the RuAl(110)/SrMoO₄(001) interface was studied in ML-r2SCAN+rVV10 with HSE06 band edges, where its electron barrier equals 0.94 eV.
the Cr(110)/KBr(001) interface was studied in ML-r2SCAN+rVV10 with HSE06 band edges, where its electron barrier equals 1.41 eV.
the TiN(001)/YAlO₃(100) interface was studied in ML-r2SCAN+rVV10 with HSE06 band edges, where its electron barrier equals 2.50 eV.
Cu(001) on CdF2(111) (fluorite structure) was studied in ML-r2SCAN+rVV10 with HSE06 band edges, where its electron barrier equals 0.42 eV.
Ag(001) on NaCl(001) (rock salt structure) was studied in ML-r2SCAN+rVV10 with HSE06 band edges, where its electron barrier equals 2.63 eV.
the Ir(111)/SrSnO₃(001) interface was studied in ML-r2SCAN+rVV10 with HSE06 band edges, where its electron barrier equals 0.73 eV.
CuPd(110) on YOF(0001) (rhombohedral oxyfluoride structure) was studied in ML-r2SCAN+rVV10 with HSE06 band edges, where its electron barrier equals 3.54 eV.
Within ML-r2SCAN+rVV10 with HSE06 band edges, the Pt₃Sn(111)/LaScO₃(010) interface is found to have an electron barrier of 3.68 eV.